Q: What does ML-r2SCAN meta-GGA give for Sr₅Pr₆Ta₄O₂₄ [C2/c, #15]?
A: The mean atomic volume is 15 Å3/atom.

Task: estimate the ML-r2SCAN meta-GGA result for Mn₆NiRh [P4/mmm, #123].
Answer: energy of formation including the spin-orbit interaction -0.2 eV/atom

Task: estimate the ML-r2SCAN meta-GGA result for Cu₄HgSI₃Cl [I4̄, #82].
Answer: universal anisotropy index A^U 0.6

Task: estimate the ML-HSE06 hybrid DFT result for Na₂HgSnS₄ [I4̄2m, #121].
Answer: estimated band gap with SOC 2.4 eV

Q: What does ML-r2SCAN meta-GGA give for ordered MgZr₀.₂₅Ti₀.₇₅GeO₅ [P1̄, #2]?
A: The longitudinal sound velocity is 7.3 km s⁻¹.

Q: What does ML-HSE06 hybrid DFT give for P substituting for Ge (P_{Ge}) in TiPtGe [F4̄3m, #216] (remark: further charges may be stable)?
A: The transition level ε(+/0) measured down from the CBM is 0.1 eV.

Task: estimate the ML-HSE06 hybrid DFT result for ordered MgTe₀.₂S₀.₈ [P3m1, #156].
Answer: estimated SOC-corrected minimum direct gap 1.9 eV

Q: What does ML-r²SCAN, of the electrons alone, at long wavelengths give for La₂GdLuGa₂O₉ [Pbcn, #60]?
A: The birefringence δ is 0.02.

Task: estimate the ML-r2SCAN meta-GGA result for Na7Sr8Mg11Ga8Rh2 [Pmma].
Answer: L* (CIELAB colour) 82

Q: What does ML-r2SCAN meta-GGA give for LaHfGe2Zn [I-4m2]?
A: The mass per unit volume is 8.3 g/cc.

Task: estimate the ML-r2SCAN meta-GGA result for CoZn₂S₄ [C2/m, #12].
Answer: product of resistivity and mean free path 53 ×10⁻¹⁶ Ω m²

Q: What does ML-r²SCAN shifted to the HSE06 gap give for Ba2Sr4Y3Nb3O18 [Pmm2]?
A: The threshold energy for direct absorption of 1 per micrometer is 4.7 eV.